ML-HSE gives atacamite Cu2(OH)3Cl an estimated band-gap energy of 3.7 eV.
ML-HSE predicts that monoclinic TiOs2Sn2 (space group P21/c) has an estimated band-gap energy of 0.2 eV.
an ML model of an optimally tuned hybrid with spin-orbit coupling gives tetragonal K6MoW3N10 (space group I41) an estimated band-gap energy of 3.2 eV.
ML-HSE gives Na2Cd3Hg3Te4Se3 (space group Cmc21) an estimated band-gap energy of 1.0 eV.
ML-HSE06+D3 predicts that rhombohedral Bi14Te13S8 (space group R3) has an estimated band-gap energy of 0.8 eV.
ML-HSE06+D3 gives triclinic GdTe2F6 (space group P-1) an estimated band-gap energy of 1.1 eV.
ML-HSE predicts that Sr2BiInTe5 (space group Cmc21) has an estimated band-gap energy of 1.4 eV.
ML-HSE predicts that monoclinic Na2PbO3 (space group C2/c) has an estimated band-gap energy of 2.3 eV.
ML-HSE predicts that monoclinic RbBiIF3 (space group C2/m) has an estimated band-gap energy of 4.0 eV.
ML-HSE predicts that tetragonal CrSnWO6 (space group P42nm) has an estimated band-gap energy of 2.0 eV.
ML-HSE predicts that trigonal Pb3NpIr2O9 (space group P-3m1) has an estimated band-gap energy of 0.4 eV.
ML-HSE gives monoclinic AgIn2Te3I (space group Cm) an estimated band-gap energy of 1.3 eV.
ML-HSE predicts that tetragonal Ca2Ni4CuGe3 (space group P-4m2) has an estimated band-gap energy of 0.0 eV.
ML-HSE gives triclinic CsTe2S4 (space group P1) an estimated band-gap energy of 1.8 eV.
ML-HSE predicts that orthorhombic BeCoAlO4 (space group Pnma) has an estimated band-gap energy of 4.7 eV.
ML-HSE gives LaSmO2Se (space group I4mm) (remark: 4f levels left out) an estimated band-gap energy of 3.4 eV.
ML-HSE predicts that monoclinic Na2MgAs2S6 (space group P21/c) has an estimated band-gap energy of 3.3 eV.
ML-HSE gives orthorhombic KNdSnSe2Te (space group P212121) (remark: 4f levels left out) an estimated band-gap energy of 1.7 eV.
ML-HSE gives LiAl3O8 (space group C2/m) an estimated band-gap energy of 5.1 eV.
ML-HSE predicts that monoclinic BaScTaO5 (space group C2/c) has an estimated band-gap energy of 5.1 eV.
ML-HSE predicts that triclinic Bi8In3RuTa3MoO28 (space group P1) has an estimated band-gap energy of 1.8 eV.
ML-HSE gives trigonal ThFeSi (space group P3121) an estimated band-gap energy of 0.0 eV.
ML-HSE gives hexagonal Ti3Al2Cu4O13 (space group P6122) an estimated band-gap energy of 3.1 eV.
ML-HSE gives tetragonal SrCdSe2 (space group I-42d) an estimated band-gap energy of 2.3 eV.